Machine-learning estimates, not calculations

Q: What does ML-estimated HSE06 give for C at an interstitial site with Fe substituting for Al as its nearest neighbour in α-Al2O3 (remark: shallow levels aren't counted)?
A: The E_C − ε(+1/0) is 4.61 eV.

Q: What does ML-predicted HSE06 give for a complex of substitutional Mg on the In sublattice and substitutional Ta on the In sublattice in zinc-blende InP in F-43m (remark: shallow levels aren't counted)?
A: The transition level below conduction band (+1/0) is 0.1 eV.

Q: What does estimated HSE06 give for C substituting for N as a nearest neighbour of substitutional As on the N site in β-Si3N4 (remark: shallow levels aren't counted)?
A: The distance of the +1/0 level below the conduction band is 3.83 eV.

Task: estimate the ML-HSE06 result for a nearest-neighbor pair of a nitrogen atom at an interstitial site and gallium substituting for magnesium in periclase (MgO) (remark: shallow levels aren't counted).
Answer: CBM-referenced depth of ε(+4/+3) 6.44 eV

Q: What does ML-predicted HSE06 give for a complex of an In_Al substitution and a H_i interstitial in wurtzite AlN (remark: shallow levels aren't counted)?
A: The E_C − ε(+1/-1) is 2.38 eV.